Approximate values from a learned model for materials that may not exist.

When a-Ga0.7Zr0.3O1.65 in contact with GaN is calculated with ML-r2SCAN with hybrid band edges (remark: a learned potential made the glass; this method failed a lab check), the conduction band offset (Ga0.7Zr0.3O1.65 minus GaN) is 0.91 eV.